Throughout this document, values are a machine-learned model's estimates of what the named functional would produce, not calculations or measurements. Some random noise has been added.

Applied to Al3Sc(111) deposited over a sheet density of 6.3e14 F atoms per cm² on anti-CdI2-type Ta2C(01-11) (remark: this method has passed no lab check, and failed one on pairs that react), surrogate r2SCAN+rVV10 gives the work of separation after relaxation as about 1.4 J/m².
Method: surrogate r2SCAN; property: relaxed separation work; structure: an overlayer of TiN(001) on TaN(001) (rock salt structure) with F impurities at 1.3e15 cm⁻² at the buried interface (remark: not checked against measurements); value: about 0.42 J/m².
With the surrogate r2SCAN functional, the impurity-modified work of separation for the In(101)-on-Al-ended aluminium diboride-type AlB2(0001) interface carrying P at 0.14 monolayer coverage (remark: not checked against measurements) works out to 0.9 J/m2.
The surrogate r2SCAN+rVV10 result for the impurity-modified work of separation of an overlayer of Hf(0001) on Pd2Si(11-21) (Fe2P structure) with Al at a coverage of 1/4 ML at the buried interface (remark: this method has passed no lab check, and failed one on pairs that react) is 3.75 J/m².
For a system consisting of Mo(110) on Sr-ended SrHfO3(101) (orthorhombic perovskite structure) with B impurities at 6.0e14 cm⁻² trapped beneath the film (remark: not checked against measurements), the surrogate r2SCAN interfacial work of separation is about 1.4 J/m².
The relaxed separation work (lower of the values for leaving the impurity on the film or on the substrate) obtained with surrogate r2SCAN+rVV10 for a film of Pt3Sn(111) on rutile-type MgF2(101) with N impurities at 2.0e14 cm⁻² at the interface (remark: this method failed a lab check: a work of adhesion's change between two substrates) is 0.73 J/m2.
In surrogate r2SCAN+rVV10, the relaxed interfacial work of separation associated with a layer of Pd(001) on a substrate of Si3N4(0001) (β-silicon nitride structure) with a sheet density of 1.3e15 H atoms per cm² sandwiched between them (remark: this method failed its lab check) is about 1.8 J/m2.
The relaxed work of separation that surrogate r2SCAN assigns to rhombohedral perovskite-type LaAlO3(10-10) coated with Rh(111), with 6.4 atoms of H per square nanometre at the boundary (remark: not checked against measurements) is 0.5 J/m².
Next is an interface holding an amount of F equivalent to 3/4 ML between Ag(111) and Ca-ended CaSnO3(010) (orthorhombic perovskite structure) (remark: this method failed a lab check: a work of adhesion's change between two substrates), where surrogate r2SCAN+rVV10 puts the relaxed work of adhesion at 1.4 J/m².
For the film-substrate work of separation (including relaxation, with the impurity remaining on the surface where it is more stable) for the Ti(0001)/rutile-type ZnF2(100) boundary decorated with 11.0 Mg atoms per square nanometre (remark: not checked against measurements), the surrogate r2SCAN value is 1.7 J/m².
With the surrogate r2SCAN functional, the relaxed separation energy per unit area for an overlayer of Pb(001) on lithium niobate-type LiNbO3(11-20) with 1.1e15 atoms/cm² of O at the buried interface (remark: not checked against measurements) works out to about 0.0 J/m2.
